Q: What does an ML model of a dielectric-dependent hybrid + SOC give for a K0.5Ag0.5SbO3/PbSnO3 heterostructure, coherently strained to (001)-oriented K0.5Na0.5TaO3 (remark: this method failed a lab check)?
A: The electron barrier from the first layer into the second is 2.2 eV.

Task: estimate the ML-DFT-r2SCAN result for the (001) surface of NaZnBO3 (P21/c) (from the bulk band edges).
Answer: ionization energy 5.7 eV

Task: estimate the ML-DFT-r2SCAN result for amorphous SiO2/HfO2 with a mixed-oxide dipole layer (75% Sn, 25% Al) (remark: a learned potential made the glass; this method failed a lab check; the HfO2 is largely crystalline).
Answer: threshold shift 0.02 V

Task: estimate the ML-r2SCAN+rVV10 with HSE06 band edges result for Rb2S3 (110) (Cmc21) grown on BaNiF6 (10-10) (R-3m).
Answer: valence offset (film less substrate) 3.0 eV

Task: estimate the ML-DFT-r2SCAN result for O8W7 (Cmmm).
Answer: formation energy -1.5 eV per atom

Q: What does ML-r2SCAN+rVV10 give for non-crystalline Ge0.32Te0.61Se0.07 (remark: a learned potential made the glass)?
A: The Young's modulus is 21 GPa.

Q: What does ML-DFT-r2SCAN give for the (100) surface of MgGa2O4 (C2/c) (from the bulk band edges)?
A: The ionization energy is 7.3 eV.

Task: estimate the ML model of the study of adsorption in HSE06+D4 (starting from r2SCAN's structures) result for the (110) facet of AlPtSnZn (F-43m).
Answer: adsorption energy of H by HSE06+D4 -0.2 eV

Q: What does ML-r2SCAN with HSE06 band edges give for Ge (111) with a LaGe overlayer (remark: this method failed a lab check)?
A: The electron barrier is 0.5 eV.

Task: estimate the ML-DFT-r2SCAN result for Au5PdW2 (R-3m).
Answer: shear modulus 41 GPa

Q: What does ML-DFT-r2SCAN give for non-crystalline In0.64Ga0.23Sn0.13Ox (remark: a learned potential made the glass)?
A: The static dielectric constant is 15.

Q: What does ML-DFT-r2SCAN give for perovskite-type BHoRh3?
A: The formation energy is -0.9 eV per atom.

Task: estimate the ML-r2SCAN+rVV10 result for single-layer BiOCl in contact with ZrSiTe.
Answer: unrelaxed work of separation 0.2 J/m²

Task: estimate the ML model of the study of adsorption in HSE06 (starting from r2SCAN+rVV10's structures) result for the (001) facet of chromous phosphide (Pnma).
Answer: adsorption energy of CO by HSE06 -1.9 eV

Q: What does ML-DFT-r2SCAN give for the (0001) surface of FrNa2Cu3P2 (R-3m)?
A: The surface energy is 0.3 J/m².

Task: estimate the ML-r2SCAN+rVV10 result for NpO2Sc3 (Immm).
Answer: predicted band gap 0.0 eV